# Learned estimates of DFT results for real and hypothetical materials

ML-r2SCAN gives LiTaW2ON4 (No. 188) a bulk elastic modulus of 243 GPa.
ML-r2SCAN predicts that Si(001) covered by RhGe has an interfacial energy of 0.41 J/m².
ML-r2SCAN predicts that the (2 1 0) surface of Ba2SrWO6 (No. 225) has an ionization energy of 4.38 eV.
ML-r²SCAN+rVV10 gives the (001) surface of ScZr2Se2 (Immm) a surface energy per unit area of 0.98 J/m².
ML-r2SCAN predicts that LuMoO4Cl (No. 2) (remark: without LO-TO splitting) has a highest phonon wavenumber at q = 0 (without LO–TO splitting) of 977 1/cm.
ML-HSE06 + spin-orbit coupling predicts that Al0.6875Ga0.3125As0.75Sb0.25/ZnSe on Al0.375Ga0.625As(001) (remark: this method failed a lab check) has a conduction band discontinuity ΔEc (positive if higher in ZnSe) of -0.23 eV.
ML-r2SCAN predicts that amorphous AlYScON (22.2 at.% Al, 12.8 at.% Y, 7.7 at.% Sc, 44.2 at.% O and 13.2 at.% N) (remark: a learned potential made the glass) has a formation energy per atom (ΔEf) of -2.90 eV atom⁻¹.
ML-HSE06 gives ZnReBr6 (No. 163) a predicted VBM–CBM gap of 2.57 eV.